Estimates, from a fitted model

# ML-estimated fundamental gap [electron-volts]; ML-estimated static dielectric constant ε_s; ML-estimated Debye temperature Θ_D [kelvins]; ML-estimated enthalpy of formation [eV/atom]
KSb0.8Bi0.2S2O8, 4.1 13.4 280 -1.67
Cr2Pb3Se6 (chromium lead selenide) (Cmcm), 0.41 39.7 180 -0.59
SrEu2O4 (strontium europium oxide) (Pnma), 3.6 18.6 360 -3.35
Ge2Li3O13Ta3, 4.6 23.0 440 -2.63
Cd0.01Ga0.98Se0.02As0.99, 1.4 13.0 330 -0.41
AgZn0.95Cd0.05PH2O5, 4.1 8.3 320 -1.61
Cu0.55Ga0.34Ge0.66S2 (I-42d), 2.3 9.6 320 -0.57
Sr3Ga4O9 (strontium gallium oxide), 4.6 10.4 380 -2.67